Estimated by a model fitted to DFT

- wurtzite BeO (space group P63mc), interstitial Li atom in the first coordination shell of Fe occupying one Be site: ML-estimated HSE06 (remark: shallow levels aren't counted) location of ε(-1/-3) above the valence band edge 9.29 eV
- β-Ga2O3, complex of Hf substituting for Ga and substitutional W on the Ga sublattice: surrogate HSE06 (remark: shallow levels aren't counted) ε(+3/+2) above the valence band maximum 2.03 eV
- α-Al2O3, substitutional Be on the Al site adjacent to Sn substituting for Al: estimated HSE06 (remark: shallow levels aren't counted) transition level above valence band (+2/+1) 0.48 eV
- wurtzite AlN (space group P63mc), Ta_Al-H_i complex: ML-predicted HSE06 (remark: shallow levels aren't counted) transition level above valence band (0/-1) 5.01 eV
- ZnTe (space group F-43m), Cl_Te substitutional defect with one La atom in place of a host Zn atom as its nearest neighbour: surrogate HSE06 (remark: shallow levels aren't counted) ε(+2/0) above the valence band maximum 1.33 eV
- silicon-I, single vacancy complexed with vanadium at an interstitial site: ML-HSE06 (remark: shallow levels aren't counted) transition level above valence band (0/-1) 0.76 eV
- rutile SnO2 (space group P42/mnm), Sc-on-Sn substitution immediately neighbouring Sb at a site normally held by Sn: ML-HSE06 (remark: shallow levels aren't counted) transition level above valence band (+1/0) 0.46 eV
- zinc-blende SiGe (space group F-43m), complex of Pd at a Si site and a Sn_Ge substitution, an ordered alloy: estimated HSE06 (remark: shallow levels aren't counted) E(+1/0) − E_VBM 0.11 eV
- hexagonal La2O3, Sn on La's site next to Sr on La's site: estimated HSE06 (remark: shallow levels aren't counted) location of ε(+1/0) above the valence band edge 0.63 eV
- 3C-SiC, B on Si's site next to interstitial N: surrogate HSE06 (remark: shallow levels aren't counted) E(+1/0) − E_VBM 0.88 eV
- HfZrO4 (space group Pc), nearest-neighbor pair of interstitial Li and La at a Zr site, an ordered alloy: ML-estimated HSE06 (remark: shallow levels aren't counted) E(0/-2) − E_VBM 5.24 eV
- litharge-type SnO, Y_Sn substitutional defect next to an interstitial Cr atom: surrogate HSE06 (remark: shallow levels aren't counted) transition level for +3/+2 relative to the VBM 0.2 eV